Q: What does ML-r²SCAN+rVV10 with HSE06 band edges give for SiSe2(100) on WS2(0001)?
A: The valence-band edge of SiSe2 above that of WS2 is -0.86 eV.